Surrogate-model predictions

ZrRh3(110) with an Er(10-10) overlayer by surrogate r2SCAN+rVV10 => work of separation (WoS) 4.48 J m⁻²
InGaAs2(100) [zincblende (110)] with a tetragonal PbTiO3(100) overlayer by surrogate r2SCAN+rVV10 => work of separation (WoS) 0.73 J m⁻²
VH2(110) with a Ti3SiC2(0001) overlayer by surrogate r2SCAN+rVV10 => work of separation (WoS) 3.63 J m⁻²
P63/mmc Sr(10-11) on Pnma BeAl2O4(100) by surrogate r2SCAN+rVV10 (remark: this method failed a lab check: work of separation) => work of separation (WoS) 2.06 J m⁻²
R-3m RbErO2(10-14) on P-6m2 GaSe(0001) by surrogate r2SCAN+rVV10 => work of separation (WoS) 0.39 J m⁻²
I4/mmm TiAl3(112) on Pnma NiGe(001) by surrogate r2SCAN+rVV10 => work of separation (WoS) 2.67 J m⁻²
Au(111)/Zr-terminated orthorhombic perovskite-type CaZrO3(010) stack by surrogate r2SCAN+rVV10 (remark: this method failed a lab check: a work of adhesion's change between two substrates) => interfacial cleavage energy 1 J m⁻²
Sc5Ge3(10-10) with a Ni3S2(10-11) overlayer by surrogate r2SCAN+rVV10 => work of separation (WoS) 2.91 J m⁻²
Ti5Si3(10-10) with a Zr2InN(0001) overlayer by surrogate r2SCAN+rVV10 => work of separation (WoS) 4.03 J m⁻²
Ba4Sb2O(001) with a Fe4N(100) overlayer by surrogate r2SCAN+rVV10 (remark: this method failed a lab check: work of separation) => work of separation (WoS) 1.32 J m⁻²
Pm-3m YPt3(100) on I-42d MgGeP2(001) by surrogate r2SCAN+rVV10 (remark: this method failed a lab check: work of separation) => work of separation (WoS) 3.68 J m⁻²
CaZnF4(001) with a SrTe(100) overlayer by surrogate r2SCAN+rVV10 => work of separation (WoS) 0.68 J m⁻²
CuPd(110)/CrB-type VB(101) stack by surrogate r2SCAN+rVV10 (remark: this method has passed no lab check, and failed one on pairs that react) => interfacial cleavage energy 3.79 J m⁻²
Ru(0001)/N-terminated ε-Fe2N-type Ta2N(11−21) stack by surrogate r2SCAN+rVV10 (remark: this method has passed no lab check, and failed one on pairs that react) => interfacial cleavage energy 3.67 J m⁻²
YPt2(111) with a Sc2C(01-11) overlayer by surrogate r2SCAN+rVV10 => work of separation (WoS) 3.01 J m⁻²
InP(100) with a MgS(100) overlayer by surrogate r2SCAN+rVV10 => work of separation (WoS) 0.45 J m⁻²
TaVO5(100) with a Ni3S2(10-11) overlayer by surrogate r2SCAN+rVV10 (remark: this method failed a lab check: work of separation) => work of separation (WoS) 0.4 J m⁻²
MgI2(01-11) with a Cu2HgSiS4(010) overlayer by surrogate r2SCAN+rVV10 => work of separation (WoS) 0.3 J m⁻²
LaSb(100) with a hexagonal La(0001) overlayer by surrogate r2SCAN+rVV10 => work of separation (WoS) 1.47 J m⁻²
Ir(001) on CaWO4(112) (scheelite structure) by surrogate r2SCAN+rVV10 (remark: this method failed a lab check: a work of adhesion's change between two substrates) => interfacial cleavage energy 0.99 J m⁻²
InTe(100) with a NiSb(10-11) overlayer by surrogate r2SCAN+rVV10 => work of separation (WoS) 1.49 J m⁻²
SbI3(01-12) with a Bi4Se3(0001) overlayer by surrogate r2SCAN+rVV10 (remark: this method failed a lab check: work of separation) => work of separation (WoS) 0.24 J m⁻²
TiSe(10-10) with an InTe(100) overlayer by surrogate r2SCAN+rVV10 => work of separation (WoS) 0.76 J m⁻²
P-3m1 MgAl2C2(0001) on I41/amd ZrSiO4(100) by surrogate r2SCAN+rVV10 => work of separation (WoS) 1.36 J m⁻²